Estimated by a model fitted to DFT

compound & symmetry & case & theory & result \\
\hline
HfSiO4 & I41/amd & nearest-neighbor pair of Sb substituting for Si and a Cu atom occupying a Si site & ML-estimated HSE06 & binding energy with the Fermi level at the valence band's top -0.11 eV \\
β-Si3N4 & P63/m & nearest-neighbor pair of a C interstitial and an Al atom occupying a Si site & ML-predicted HSE06 & energy released by the reaction Al_Si(-1) + C_i(-1) → Al_Si–C_i(-2) -0.35 eV \\